Estimated by a model fitted to DFT

With ML-predicted r2SCAN+rVV10, we obtain for a film of Al(100) [Fm-3m] on ZnIn2Se4(100) [I-4] (remark: this method failed a lab check: work of separation) a work of separation of 0.75 J/m². Calculations on a film of Cu2SnTe3(010) [Imm2] on CuGaS2(110) [I-42d] with ML-predicted r2SCAN+rVV10 (remark: this method failed a lab check: work of separation) yield a work of separation of 0.39 J/m². With ML-predicted r2SCAN+rVV10, we obtain for a film of TaSb2(20-1) [C2/m] on HfSi2(010) [Cmcm] a work of separation of 2.42 J/m². Calculations on a film of Mo(110) [Im-3m] on Ti3SiC2(10-12) [P63/mmc] with ML-predicted r2SCAN+rVV10 yield a work of separation of 4.51 J/m². Calculations on a film of Ba3SnO(110) [Pm-3m] on Li(100) [Im-3m] with ML-predicted r2SCAN+rVV10 yield a work of separation of 0.8 J/m². Calculations on a film of IrO2(100) [P42/mnm] on Rh(111) [Fm-3m] with ML-predicted r2SCAN+rVV10 yield a work of separation of 2.89 J/m². Calculations on a film of BaSnO3(100) [Pm-3m] on KLuS2(10-14) [R-3m] with ML-predicted r2SCAN+rVV10 yield a work of separation of 1.99 J/m². With ML-predicted r2SCAN+rVV10, we obtain for the CuAu(101)–corundum-structured Ga2O3(0001) interface (remark: this method failed a lab check: a work of adhesion's change between two substrates) a work of separation of 1.16 J/m². Calculations on a film of Mo2N(100) [I41/amd] on HoS(100) [Fm-3m] with ML-predicted r2SCAN+rVV10 yield a work of separation of 1.96 J/m². With ML-predicted r2SCAN+rVV10, we obtain for a film of RuAl2(111) [Fddd] on TeO2(101) [P41212] a work of separation of 2.15 J/m². With ML-predicted r2SCAN+rVV10, we obtain for Pb(111) on NiSi2(111) (fluorite structure) (remark: this method has passed no lab check, and failed one on pairs that react) a work of separation of 1.25 J/m². With ML-predicted r2SCAN+rVV10, we obtain for P42/mnm IrO2(100) on Imm2 SrSi6N8(010) (remark: this method failed a lab check: work of separation) a work of separation of 2.52 J/m². With ML-predicted r2SCAN+rVV10, we obtain for a film of BiVO4(010) [C2/c] on AlN(10-10) [P63mc] a work of separation of 2.1 J/m². Calculations on a film of SrGa4(112) [I4/mmm] on GeO2(100) [P42/mnm] with ML-predicted r2SCAN+rVV10 (remark: this method failed a lab check: work of separation) yield a work of separation of 0.8 J/m². Calculations on Fm-3m MgS(100) on F-43m ZrCoBi(110) with ML-predicted r2SCAN+rVV10 yield a work of separation of 0.89 J/m². Calculations on a film of NbB2(0001) [P6/mmm] on Mg4Ta2O9(0001) [P-3c1] with ML-predicted r2SCAN+rVV10 (remark: this method failed a lab check: work of separation) yield a work of separation of 2.75 J/m².